# Values estimated by a neural network for known or invented materials (not first-principles results)

Compound & Symmetry & Functional & Result \\
\hline
Mg₃BeS₄ & P-43m, #215 & ML-r2SCAN+rVV10 & average linear thermal expansion coefficient at 300 K 6 10⁻⁶/K \\
Hf2ScN2 & R-3m & ML-r2SCAN & average linear thermal expansion coefficient at 300 K 7 10⁻⁶/K \\
Hf₂Rh₅NB & P4/mmm, #123 & ML-r2SCAN, quasi-harmonic to first order & direction-averaged linear expansion coefficient α_L(300 K) computed with the r2SCAN functional 7 10⁻⁶/K \\
K₄CuSi₂O₇ & P-1, #2 & ML-r2SCAN+U & average linear thermal expansion coefficient at 300 K 19 10⁻⁶/K \\
NiSi18Pd6 & P-31m & ML-r2SCAN, quasi-harmonic to first order & direction-averaged linear expansion coefficient α_L(300 K) computed with the r2SCAN functional 8 10⁻⁶/K \\
Sr6SiIrO10 & P1 & ML-r2SCAN & average linear thermal expansion coefficient at 300 K 11 10⁻⁶/K \\
ScNb3Mo2Au & Pm & ML-r2SCAN, quasi-harmonic to first order & direction-averaged linear expansion coefficient α_L(300 K) computed with the r2SCAN functional 7 10⁻⁶/K \\
LaW₂As₅ & P-1, #2 & ML-r2SCAN & average linear thermal expansion coefficient at 300 K 8 10⁻⁶/K \\
Lu6SeO12 & R-3 & ML-r2SCAN, quasi-harmonic to first order & direction-averaged linear expansion coefficient α_L(300 K) computed with the r2SCAN functional 8 10⁻⁶/K \\
LaZn₃Ge & Cmcm, #63 & ML-r2SCAN, quasi-harmonic to first order & direction-averaged linear expansion coefficient α_L(300 K) computed with the r2SCAN functional 16 10⁻⁶/K \\
CuMnO₃ & R-3, #148 & ML-r2SCAN+rVV10, quasi-harmonic to first order & direction-averaged linear expansion coefficient α_L(300 K) computed with the r2SCAN functional 8 10⁻⁶/K \\
GdZn₁₀CrCo₅ & R32, #155 & ML-r2SCAN, quasi-harmonic to first order & direction-averaged linear expansion coefficient α_L(300 K) computed with the r2SCAN functional 15 10⁻⁶/K \\
Ti5ZnSb3 & P63/mcm & ML-r2SCAN, quasi-harmonic to first order & direction-averaged linear expansion coefficient α_L(300 K) computed with the r2SCAN functional 11 10⁻⁶/K \\
YNbO4 & I41/a & ML-r2SCAN, quasi-harmonic to first order & direction-averaged linear expansion coefficient α_L(300 K) computed with the r2SCAN functional 9 10⁻⁶/K \\
Ni₂InGe & P2₁2₁2, #18 & ML-r2SCAN & average linear thermal expansion coefficient at 300 K 14 10⁻⁶/K \\
Zr₅N₆ & P6₃/mcm, #193 & ML-r2SCAN & average linear thermal expansion coefficient at 300 K 8 10⁻⁶/K \\
Ca₃LaYGe₆₆ & P1, #1 & ML-r2SCAN, quasi-harmonic to first order & direction-averaged linear expansion coefficient α_L(300 K) computed with the r2SCAN functional 8 10⁻⁶/K \\
Ca2Zr7O16 & R-3 & ML-r2SCAN, quasi-harmonic to first order & direction-averaged linear expansion coefficient α_L(300 K) computed with the r2SCAN functional 8 10⁻⁶/K \\
LuFeB₄ & Pbam, #55 & ML-r2SCAN & average linear thermal expansion coefficient at 300 K 7 10⁻⁶/K \\
Be4TiO6 & C222 & ML-r2SCAN, quasi-harmonic to first order & direction-averaged linear expansion coefficient α_L(300 K) computed with the r2SCAN functional 5 10⁻⁶/K \\
Mn3Rh20Mo6 & Fm-3m & ML-r2SCAN & average linear thermal expansion coefficient at 300 K 9 10⁻⁶/K \\
WMo₈C & Pmn2₁, #31 & ML-r2SCAN, quasi-harmonic to first order & direction-averaged linear expansion coefficient α_L(300 K) computed with the r2SCAN functional 6 10⁻⁶/K \\
Ca₃LuRhO₆ & R-3c, #167 & ML-r2SCAN & average linear thermal expansion coefficient at 300 K 12 10⁻⁶/K \\
GeTiO4 & Cc & ML-r2SCAN & average linear thermal expansion coefficient at 300 K 5 10⁻⁶/K \\
Co₃SiC₄ & Pm-3m, #221 & ML-r2SCAN & average linear thermal expansion coefficient at 300 K 8 10⁻⁶/K \\
HfTiO₄ & I4₁md, #109 & ML-r2SCAN, quasi-harmonic to first order & direction-averaged linear expansion coefficient α_L(300 K) computed with the r2SCAN functional 6 10⁻⁶/K \\
Dy₃Al₅Pb₃O₁₅ & Cmmm, #65 & ML-r2SCAN & average linear thermal expansion coefficient at 300 K 6 10⁻⁶/K \\
ScHf₂Al₃ & P-3m1, #164 & ML-r2SCAN, quasi-harmonic to first order & direction-averaged linear expansion coefficient α_L(300 K) computed with the r2SCAN functional 9 10⁻⁶/K \\
Hf21Sn7Pd3Pt5 & Pm-3m & ML-r2SCAN, quasi-harmonic to first order & direction-averaged linear expansion coefficient α_L(300 K) computed with the r2SCAN functional 8 10⁻⁶/K \\
Ac₃GaO₆ & Cmc2₁, #36 & ML-r2SCAN, quasi-harmonic to first order & direction-averaged linear expansion coefficient α_L(300 K) computed with the r2SCAN functional 9 10⁻⁶/K \\
NiPd2GaSi2 & Pnma & ML-r2SCAN, quasi-harmonic to first order & direction-averaged linear expansion coefficient α_L(300 K) computed with the r2SCAN functional 12 10⁻⁶/K \\
Li₃Tl(NO₃)₄ & R32, #155 & ML-r2SCAN, quasi-harmonic to first order & direction-averaged linear expansion coefficient α_L(300 K) computed with the r2SCAN functional 29 10⁻⁶/K \\